Estimated by a model fitted to DFT

Pm-3m ZrRh3(111) on Fm-3m KI(110) / estimated r2SCAN+rVV10 (remark: this method failed a lab check: work of separation) / W$_{sep}$ 0.8 J/m^2
Ag$_{3}$PSe$_{4}$(010) [Pmn2$_{1}$] covered by CdCl$_{2}$(0001) [R$\bar{3}$m] / estimated r2SCAN+rVV10 / W$_{sep}$ 0.22 J/m^2
NbPd$_{3}$(001) [I4/mmm] covered by Co$_{2}$MnGa(110) [Fm$\bar{3}$m] / estimated r2SCAN+rVV10 / W$_{sep}$ 4.6 J/m^2
I4/mmm Y2BiO2(101) on P-3m1 HfTe2(0001) / estimated r2SCAN+rVV10 / W$_{sep}$ 0.73 J/m^2
Ho$_{2}$O$_{2}$Se(01$\bar{1}$1) [P$\bar{3}$m1] covered by TaB(111) [Cmcm] / estimated r2SCAN+rVV10 (remark: this method failed a lab check: work of separation) / W$_{sep}$ 1.78 J/m^2
HfO$_{2}$(010) [Pbca] covered by Sb$_{2}$Te(0001) [P$\bar{3}$m1] / estimated r2SCAN+rVV10 (remark: this method failed a lab check: work of separation) / W$_{sep}$ 0.5 J/m^2
Ga(010) on YAlO$_{3}$(100) / estimated r2SCAN+rVV10 (remark: this method failed a lab check: a work of adhesion's change between two substrates) / W$_{sep}$ 0.93 J/m^2
GdNbO$_{4}$(010) [C2/c] covered by Ru(0001) [P6$_{3}$/mmc] / estimated r2SCAN+rVV10 (remark: this method failed a lab check: work of separation) / W$_{sep}$ 1.13 J/m^2
Fm-3m LaMg3(111) on P-6m2 MoC(10-10) / estimated r2SCAN+rVV10 / W$_{sep}$ 3.27 J/m^2
Cu$_{2}$SiSe$_{3}$(010) [Cc] covered by YPt$_{2}$(110) [Fd$\bar{3}$m] / estimated r2SCAN+rVV10 (remark: this method failed a lab check: work of separation) / W$_{sep}$ 1.97 J/m^2
SrTiO$_{3}$(110) [Pm$\bar{3}$m] covered by CaP(10$\bar{1}$0) [P$\bar{6}$2m] / estimated r2SCAN+rVV10 / W$_{sep}$ 1.41 J/m^2
P3221 SiO2(01-11) on Fm-3m Mg2Sn(111) / estimated r2SCAN+rVV10 / W$_{sep}$ 1.25 J/m^2
PdCu$_{3}$(110) [Pm$\bar{3}$m] covered by Cu(100) [Fm$\bar{3}$m] / estimated r2SCAN+rVV10 / W$_{sep}$ 3.57 J/m^2
PdHg(110) [P4/mmm] covered by ScPt$_{3}$(111) [Pm$\bar{3}$m] / estimated r2SCAN+rVV10 / W$_{sep}$ 2.74 J/m^2
Fm-3m Co2MnGe(111) on P63/mmc Ti(0001) / estimated r2SCAN+rVV10 / W$_{sep}$ 5.34 J/m^2
V$_{2}$C(010) [Pbcn] covered by W(110) [Im$\bar{3}$m] / estimated r2SCAN+rVV10 / W$_{sep}$ 5.23 J/m^2